Approximate values: calculated results with some random noise added.

Going by approximate r2SCAN meta-GGA, the (+/0) level relative to the valence band maximum for the complex formed by substitutional La on the Zr site and substitutional F on the O site in monoclinic ZrO$_{2}$ (P2$_{1}$/c) should be -0.07 eV.
The short answer is that the approximate HSE06 hybrid DFT pairing energy (positive means attraction) for neutral defects for the complex formed by substitutional Si on the Ga site and substitutional Se on the As site in zincblende GaAs is about 0.1 eV.
Property: diffusion activation energy; system: diffusion of the Ge$_{Ni}$-V$_{Ni}$ complex in fcc Ni; approximate r2SCAN meta-GGA value: 2.37 eV.
In the approximate HSE06 hybrid DFT description of an interstitial H atom in zincblende GaP (F$\bar{4}$3m), the metastable (0/-) level's depth below the conduction band minimum is 1.89 eV.
For the complex formed by substitutional Sn on the Ga site and substitutional O on the As site in zincblende GaAs (F$\bar{4}$3m), we find the approximate r2SCAN meta-GGA (2+/0) level relative to the valence band maximum to be about -0.1 eV.
Applied to diffusion of the In$_{Ti}$-V$_{Ti}$ complex in hcp Ti, approximate r2SCAN meta-GGA gives the migration barrier within the (0 0 1) plane as 0.47 eV.
[approximate r2SCAN+rVV10 with HSE06 band edges] The CBO (ZrO$_{2}$ − SiO$_{2}$) for a ZrO$_{2}$ (100) [Pca2$_{1}$]/SiO$_{2}$ (001) [P4$_{3}$2$_{1}$2] stack is -2.1 eV.
In the case of B substituting for Si in atomic layer 2 of the interface between amorphous Ti$_{0.50}$Si$_{0.50}$ and Si (site 4, coordinated by 1 Ti and 4 Si, sample 15), the ΔSBH for electrons from approximate HSE06 with spin–orbit coupling is 0.26 eV.
For the VBO (PtSSe − CaFI) for a bilayer with CaFI on top of PtSSe (remark: this method failed a lab check: barrier for holes), the approximate r2SCAN+rVV10 with HSE06 band edges value is about 1.24 eV.
Entry for the complex formed by substitutional S on the N site and substitutional O on the N site in wurtzite AlN (P6$_{3}$mc) (remark: at or just beyond a band edge in HSE06): approximate HSE06 hybrid DFT (0/-) level relative to the valence band maximum = 5.87 eV.
The short answer is that the approximate HSE06 hybrid DFT CBO (GaAs − Ge) for the interface of GaAs on Ge(110) is -0.11 eV.
For reference, the approximate r2SCAN+rVV10 with HSE06 band edges electron injection barrier for PrOI (001) [P4/nmm] covered by CuAl (001) [C2/m] (remark: this method failed a lab check: a barrier's change between two metals on one substrate; 4f levels left out) is about 1.25 eV.
Density functional theory with approximate r2SCAN (VASP, relaxed) puts the segregation energy ΔE$_{seg}$ vs. bulk for the arsenic impurity occupying silicon site 2 in plane 4, surrounded by 4 Si, at an amorphous Co$_{0.50}$Si$_{0.50}$ contact on silicon (sample 2) at -0.91 eV.
Approximate r2SCAN+rVV10 with HSE06 band edges puts the VBO (InSe − GeS) for GeS on InSe (remark: this method failed a lab check: barrier for holes) at -1.05 eV.
